Predictions of a model fitted to DFT:

- TbOsB4 [Pbam]: ML-r2SCAN ε_2 at 1.5 eV excluding the intraband (Drude) term 13.1
- Mg3Mo3Ge2 [I-42m]: ML-r2SCAN ε_2 at 1.5 eV excluding the intraband (Drude) term 26.6
- InAg14BiSb3 [Imma]: ML-r2SCAN ε_2 at 1.5 eV excluding the intraband (Drude) term 28.9
- hexagonal MgAu2Ga [#194]: ML-r2SCAN ε_2 at 1.5 eV excluding the intraband (Drude) term 19.5
- Nd2Zr6Sc2SbN9 [C2/m]: ML-r2SCAN ε_2 at 1.5 eV excluding the intraband (Drude) term 17.1
- tetragonal Rh3SbGe2 [#139]: ML-r2SCAN ε_2 at 1.5 eV excluding the intraband (Drude) term 21.6
- GdPd2Fe [P-1]: ML-r2SCAN ε_2 at 1.5 eV excluding the intraband (Drude) term 24.0
- Y5RuAg4 [P4/mmm]: ML-r2SCAN ε_2 at 1.5 eV excluding the intraband (Drude) term 11.0
- trigonal Hf3YN2 [#164]: ML-r2SCAN ε_2 at 1.5 eV excluding the intraband (Drude) term 15.5
- cubic Fe2CoIr [#225]: ML-r2SCAN ε_2 at 1.5 eV excluding the intraband (Drude) term 24.1
- hexagonal Pt6AgPdB2 [#191]: ML-r2SCAN ε_2 at 1.5 eV excluding the intraband (Drude) term 22.4
- tetragonal Ti5TaPt2 [#115]: ML-r2SCAN ε_2 at 1.5 eV excluding the intraband (Drude) term 42.9
- trigonal LaPd2Si2 [#156]: ML-r2SCAN ε_2 at 1.5 eV excluding the intraband (Drude) term 14.5
- trigonal Y2Ta3Fe9Ge4Mo3 [#162]: ML-r2SCAN ε_2 at 1.5 eV excluding the intraband (Drude) term 30.5
- tetragonal YSc2Sb [#123]: ML-r2SCAN ε_2 at 1.5 eV excluding the intraband (Drude) term 17.5
- Ca2Ga2Ag3Ru5Rh [P4/mmm]: ML-r2SCAN ε_2 at 1.5 eV excluding the intraband (Drude) term 31.5
- rhombohedral MnFe53 [#155]: ML-r2SCAN ε_2 at 1.5 eV excluding the intraband (Drude) term 24.1
- TiFeNiGa2 [I-4m2]: ML-r2SCAN ε_2 at 1.5 eV excluding the intraband (Drude) term 25.4
- rhombohedral YSc2Zn2CrIr2 [#166]: ML-r2SCAN ε_2 at 1.5 eV excluding the intraband (Drude) term 24.1
- C4Y5Si [C2/m]: ML-r2SCAN ε_2 at 1.5 eV excluding the intraband (Drude) term 13.8
- orthorhombic MnFe5B3 [#69]: ML-r2SCAN ε_2 at 1.5 eV excluding the intraband (Drude) term 26.7
- NiSnN [P21/c]: ML-r2SCAN ε_2 at 1.5 eV excluding the intraband (Drude) term 22.6
- tetragonal YTiSi [#129]: ML-r2SCAN ε_2 at 1.5 eV excluding the intraband (Drude) term 16.5
- hexagonal PtTaNi6 [#187]: ML-r2SCAN ε_2 at 1.5 eV excluding the intraband (Drude) term 37.2
- tetragonal CrV8 [#139]: ML-r2SCAN ε_2 at 1.5 eV excluding the intraband (Drude) term 23.8
- HoSc9As7P2 [P63/mmc]: ML-r2SCAN ε_2 at 1.5 eV excluding the intraband (Drude) term 11.0
- orthorhombic ZrAuIrNi [#47]: ML-r2SCAN ε_2 at 1.5 eV excluding the intraband (Drude) term 33.8
- monoclinic Sr3Bi4Sb2Au6 [#12]: ML-r2SCAN ε_2 at 1.5 eV excluding the intraband (Drude) term 24.4
- monoclinic MgZn4CuPt2 [#8]: ML-r2SCAN ε_2 at 1.5 eV excluding the intraband (Drude) term 19.7
- tetragonal Ni5Al4 [#139]: ML-r2SCAN ε_2 at 1.5 eV excluding the intraband (Drude) term 14.2
- tetragonal IrAu2ZnAl [#119]: ML-r2SCAN ε_2 at 1.5 eV excluding the intraband (Drude) term 22.0
- monoclinic HfTiNiAs [#11]: ML-r2SCAN ε_2 at 1.5 eV excluding the intraband (Drude) term 20.1